Estimates for ideal, clean interfaces

At the ML-estimated r2SCAN+rVV10 level, WB (001)/K2Se3 (110) (remark: this method failed a lab check: work of separation) shows a work per unit area to separate the interface into two free surfaces of 0.97 J/m².

At the ML-estimated r2SCAN+rVV10 level, Fm-3m Rb2SnCl6(100) on R-3m SrZrN2(10-14) shows a work per unit area to separate the interface into two free surfaces of 0.37 J/m².

At the ML-estimated r2SCAN+rVV10 level, Re (0001) in contact with Ti-terminated Ti2AlC (0001) (remark: this method has passed no lab check, and failed one on pairs that react) shows a reversible work per unit area to separate the interface into two free surfaces of 5.29 J/m².

At the ML-estimated r2SCAN+rVV10 level, PdAs2 (100)/VP (10-10) shows a work per unit area to separate the interface into two free surfaces of 1.49 J/m².

According to ML-estimated r2SCAN+rVV10, FeNi (001)/Hf3Si2 (110) has a work per unit area to separate the interface into two free surfaces of 4.44 J/m².

According to ML-estimated r2SCAN+rVV10, Cu3Ge (001)/TiSe (10-10) has a work per unit area to separate the interface into two free surfaces of 1.13 J/m².

At the ML-estimated r2SCAN+rVV10 level, R-3 Mo3Te4(10-11) on R-3 MgPdF6(01-12) (remark: this method failed a lab check: work of separation) shows a work per unit area to separate the interface into two free surfaces of 0.75 J/m².

According to ML-estimated r2SCAN+rVV10, NbPd3 (001)/ZrS3 (001) (remark: this method failed a lab check: work of separation) has a work per unit area to separate the interface into two free surfaces of 2.16 J/m².

At the ML-estimated r2SCAN+rVV10 level, PdGa (110)/Mo2C (010) shows a work per unit area to separate the interface into two free surfaces of 3.4 J/m².

At the ML-estimated r2SCAN+rVV10 level, KO (110)/SrSnO3 (001) shows a work per unit area to separate the interface into two free surfaces of 0.87 J/m².

According to ML-estimated r2SCAN+rVV10, SrTl (100)/CdGeAs2 (100) (remark: this method failed a lab check: work of separation) has a work per unit area to separate the interface into two free surfaces of 1.71 J/m².

At the ML-estimated r2SCAN+rVV10 level, TbHg (110)/GaP (110) (remark: this method failed a lab check: work of separation) shows a work per unit area to separate the interface into two free surfaces of 2 J/m².